Calculated results with some random noise added

approximate HSE06 predicts that Ti at a site normally held by Hf with the Lu-on-Hf substitution as its nearest neighbour in monoclinic HfO2 [P21/c] has a binding energy (positive if they attract) (Lu_Hf(-1) + Ti_Hf(0) → Lu_Hf–Ti_Hf(-1)) of 0.17 eV.
approximate HSE06 gives chlorine in place of one oxygen atom paired with silicon in place of one zirconium atom in monoclinic ZrO2 a ε(+1/-1) measured down from the conduction band edge of 0.6 eV.